Machine-learning estimates, not calculations

crystalline InGaZnO4, with Ga and Zn ordered in rows, first-neighbour pair formed by the V_Zn defect and the V_Ga defect
functional: ML-HSE06
remark: shallow levels aren't counted
transition level above valence band (-1/-2): 1.55 eV

zinc-blende GaAs, O at a site normally held by As directly beside O at a site normally held by As
functional: ML-estimated HSE06
binding energy for E_F pinned at the conduction band's bottom: 0.4 eV

low quartz (SiO2), nearest-neighbour configuration of Hf on the Si sublattice and N at an interstitial site
functional: ML-estimated HSE06
neutral binding energy: 0.42 eV

2H-MoS2, Cl on S's site next to Mn on Mo's site
functional: ML-predicted HSE06
complex binding energy with E_F at mid-gap: 0.73 eV

bixbyite Sc2O3, Cu at an interstitial site in the first coordination shell of a single Mg atom replacing Sc
functional: estimated HSE06
fixed-charge binding energy for Mg_Sc(-1) + Cu_i(+2) → Mg_Sc–Cu_i(+1): 1.02 eV

fluorite CeO2, lanthanum in place of one cerium atom next to magnesium in place of one cerium atom
functional: surrogate HSE06
remark: shallow levels aren't counted
-1/-3 level, VBM-referenced: 1.4 eV

zinc-blende GaSb, interstitially diffusing Mo, q = +1
functional: ML-HSE06
kinetic barrier to long-range diffusion: 0.98 eV

monoclinic HfO2 [P21/c], La on Hf's site next to interstitial F
functional: ML-estimated HSE06
remark: shallow levels aren't counted
+1/0 level, VBM-referenced: 0.41 eV

CdTe [F-43m], 0 state of He on interstitial sites, zinc-blende
functional: ML-HSE06
migration barrier: 0.54 eV

wurtzite AlN [P63mc], As_N-Zn_Al complex
functional: ML-estimated HSE06
fixed-charge binding energy (q = 0): 1.29 eV

bixbyite In2O3, silver substituting for indium next to a Mn_i interstitial
functional: ML-predicted HSE06
binding energy of the complex formed via Ag_In(-1) + Mn_i(+3) → Ag_In–Mn_i(+2): 3.07 eV

zinc-blende SiC, H_Si-Mo_C pair
functional: ML-predicted HSE06
fixed-charge binding energy (q = +1): 3.71 eV

θ-Al2O3 [C2/m], S substituting for O in the first coordination shell of the Ga_Al substitutional defect
functional: ML-HSE06
remark: shallow levels aren't counted
ε(+2/0) referenced to the valence band edge: 1.18 eV

HfZrO4 [Pc], complex of Sr replacing a Hf atom and Zn in place of one Hf atom, an ordered alloy
functional: ML-predicted HSE06
remark: shallow levels aren't counted
transition level above valence band (-1/-2): 1.26 eV

CoSi2 [Fm-3m], Y_Co bound to a nearest-neighbour Co vacancy, fluorite-type
functional: estimated r2SCAN
activation energy for migration: 2.66 eV

TiC [Fm-3m], Re migration by the vacancy mechanism, rock-salt, on C's site, paired with a vacancy of C
functional: estimated r2SCAN
rate-limiting migration barrier: 4.59 eV

silicon, Ag on Si's site next to Zn on Si's site
functional: ML-HSE06
defect-pair binding energy for Ag_Si(0) + Zn_Si(-1) → Ag_Si–Zn_Si(-1): 1.69 eV

Si2N2O [Cmc21], Mn interstitial beside a V_Si vacancy
functional: ML-estimated HSE06
charge-neutral pair binding energy: 6.3 eV

beta-Si3N4, C_N substitutional defect adjacent to Y occupying one Si site
functional: ML-predicted HSE06
association energy for C_N(+1) + Y_Si(+1) + h⁺ → C_N–Y_Si(+3): 1.35 eV

β-Ga2O3, Ga interstitial paired with a Ga atom at an interstitial site
functional: ML-estimated HSE06
charge-conserving binding energy for Ga_i(+1) + Ga_i(+3) → Ga_i–Ga_i(+4): -0.61 eV

2H-WS2, Ga on W's site next to interstitial C
functional: ML-HSE06
remark: shallow levels aren't counted
energy of the +1/-1 transition below the conduction band bottom: 1.42 eV

zinc-blende ZnTe, substitutional Hf on the Zn sublattice next to interstitial Co
functional: ML-HSE06
remark: shallow levels aren't counted
transition level above valence band (0/-1): 2.18 eV

zinc-blende ZnSe, Ti_Zn + V_Zn complex, q = 0
functional: estimated r2SCAN
activation energy for migration: 1.55 eV

monoclinic ZrO2, complex of a vacant zirconium site and interstitial potassium
functional: ML-predicted HSE06
remark: shallow levels aren't counted
position of the +1/-1 level above the VBM: 1.61 eV